ML-r²SCAN+rVV10 predicts that a film of Sc3InN(110) on YbSi2(11-21), fit 2 has a contact potential difference Φ(film) − Φ(substrate) of -1.4 eV. ML-r²SCAN predicts that RuTa3P2As2 (P3m1, no. 156) has an AU of 0.9. ML-r²SCAN gives LaScO3 (C2, no. 5) a largest longitudinal piezoelectric charge coefficient of 4 pC/N. ML-r²SCAN gives IrGa4B (I4_1/amd, no. 141) an imaginary part of the dielectric constant at a wavelength of 633 nm of 16. ML-r²SCAN gives Ti28Nb5Sn4Ru35Pt7 (P4/mmm, no. 123) a resistivity–mean free path product along the worst axis of 68 ×10⁻¹⁶ Ω m². ML-r²SCAN+rVV10 shifted to the HSE06 gap gives AlScSe3 (P6_1, no. 169) an E_onset (direct absorption, α = 1/μm) of 2.7 eV. ML-r²SCAN with HSE06 band edges gives W on Ta's site in Ba4Ta2O9 (P63/m) (in the growth that favours it most) (remark: further charges may be stable) a formation energy E_f of the defect with charge +1 for a Fermi level at the top of the valence band of -3.0 eV. ML-r²SCAN predicts that Ni8Ir2Fe (C2/m, no. 12) has a net magnetization of 0.93 μB per atom. ML-r²SCAN predicts that Ca4AsPO (I4mm, no. 107) has an electron polaron binding energy of 45 meV. ML-r²SCAN gives Sr2PdP3 (Fmmm, no. 69) a ħω_p (max) of 3.9 eV. ML-r²SCAN predicts that Co8B3N3 (C2/c, no. 15) has a light transmittance τv of a 10 nm layer of 22 %. ML-r²SCAN predicts that Fe23Ge6 (P3m1, no. 156) has a net magnetization of 2.04 μB per atom. ML-r²SCAN+rVV10 with HSE06 band edges gives Ga on the Be site (GaBe) in BeGa4Sb4Se (R3m, no. 160) (remark: further charges may be stable) a (1+/0) donor level below the conduction band of 0.1 eV. ML-r²SCAN gives CaNiAuAl2 (I-4m2, no. 119) an elastic constant C11 of 116 GPa. ML-r²SCAN+U predicts that MoSiP3O11 (R-3c) has a bandgap pressure coefficient αP of 20 meV/GPa. ML-r²SCAN predicts that Ni4SbAl3 (R3, no. 146) has an imaginary part of the interband dielectric function at 0.75 eV of 26. ML-r²SCAN gives Mg3In2Cu2Pt2 (Fm-3m) a ρλ of 12 ×10⁻¹⁶ Ω m². ML-r²SCAN gives ordered Y5As1.5P1.5 (Fm-3m, no. 225) an E_coh of 5.1 eV atom⁻¹. ML-r²SCAN+U+rVV10 gives Rb3TiCl6 (I-4) a Young modulus of 21 GPa. ML-r²SCAN gives Hf2NaRh(CN)6 (P21/c) a vibrational contribution to the free energy at 200 K of 82 meV/atom. ML-r²SCAN+rVV10 gives Na(110) on Al-ended Nb2AlC(0001) (211 MAX structure) (remark: this method failed a lab check) a θc of 0 °. ML-r²SCAN gives K6MgO4 (P6_3mc, no. 186) an electronic polarizability αe of 20 Å³ per formula unit. ML-r²SCAN gives BaCuZn2 (R-3m) an ωp,min of 2.9 eV. ML-r²SCAN predicts that Sc4CrS2 (Cmcm, no. 63) has a Debye temperature θD of 455 K. ML-r²SCAN+rVV10 predicts that La9InP4Se21S (P321, no. 150) has an estimated volume deformation potential of the band gap aV of 1.2 eV. ML-r²SCAN predicts that Na5Sr10Pt2Rh3 (Pm, no. 6) has an E_coh (SOC) of 2.7 eV atom⁻¹. ML-r²SCAN shifted to the HSE06 gap gives NaYMo2O8 (I-4m2) a direct optical absorption coefficient α at λ = 589 nm of 0 per μm. ML-r²SCAN gives YPd3Sb2 (C2/m) an AU of 0.7. ML-r²SCAN predicts that YbAuAl (P-62m, no. 189) has a mean acoustic wave velocity of 2.0 km/s. ML-r²SCAN gives Rh4Nb13 (C2/m, no. 12) a ρλ product along the best axis of 14 ×10⁻¹⁶ Ω m². ML-r²SCAN predicts that Ca21Ti3Zn7GaIr4 (Cmcm, no. 63) has a Fermi-level density of states g(EF) in the presence of SOC of 0.53 per eV per atom. ML-r²SCAN predicts that RbUO2(NO3)3 (R-3c, no. 167) has a reflectivity below the band gap of 0.050.